Estimates, from a fitted model

For each compound: ML-estimated elastic constant C44 [GPa]; ML-estimated shear modulus G [GPa]; ML-estimated bulk modulus [GPa]; ML-estimated volume per atom V₀ [Å³/atom]; ML-estimated highest optical phonon frequency [cm⁻¹]
BaLi2S2 | 31.0 31.1 44.4 21.4 390
Fe0.98Mg0.02CO3 | 40.1 46.1 118 9.76 1400
GeLi3 | 27.3 24.7 31.4 15.81 430
Cd2O | 18.2 21.9 71 17.17 340
Ba6Co3HgICl18 | 12.0 12.8 29.6 27.2 310
Ca2.98Mg0.02Fe1.96Al0.04Si3O12 | 82 89 156 10.95 960
Cs2Y | 2.23 2.01 4.56 73.6 150
Mg0.92Mn0.08O2H2 | 23.4 35.7 42.3 8.17 4000
Sc0.03Zr0.97 | 33.8 36.3 91 23.3 180
Sr3Ca15Ag2S19 | 32.9 35.0 60 23.7 310
RbAgSO4 | 9.9 12.8 37.5 15.73 1100
Er4FeMgPt2 | 36.1 33.7 91 21.8 230
selenium hexafluoride (SeF6) | 2.46 4.27 6.9 14.77 840
Al2Mn3Ge3O12 | 89 85 172 10.37 880
Ba3Ga5N7 | 49.1 59 116 15.23 690
HoNi2B2Sn | 70 70 156 13.28 650
MnNi4Ge3 | 58 51 149 12.64 300
FePdCo | 89 64 175 12.83 260
Cs2AgBiF6 | 13.4 15.3 43.8 20.3 440
Er0.9Li0.1 | 27.3 22.4 41.0 29.6 200
FeGa6Lu2 | 52 53 94 17.41 260
Rb2SeBr6 (space group Fm-3m, No. 225) | 9.4 7.8 16.1 32.3 220
Ni0.7Pd0.3 | 103 68 183 12.22 280
CsTaO3 (space group Pm-3m) | 90 102 153 14.41 440